Estimates, from a fitted model

Columns: ML-estimated bandgap [eV]; ML-estimated enthalpy of formation from the elements [eV/atom]
La$_3$Sb$_{0.96}$Ru$_{0.04}$O$_3$ (space group C2/m) = 0.95 -3.1
Ga0.91Cu1.09Se2.5 = 1.29 -0.50
H$_6$AlO$_3$Cl$_3$ = 7.39 -1.4
strontium indium selenide (Sr$_2$In$_2$Se$_5$) = 2.17 -1.4
titanium gallium oxide (TiGaO$_3$) = 1.48 -2.7
Sc$_{0.11}$Sb$_{1.89}$Te$_3$ = 0.33 -0.19
Pb2SnSbS0.75O5.75 = 2.71 -1.4
Cu$_2$BaSn$_{0.69}$Ge$_{0.31}$S$_4$ = 2.09 -1.0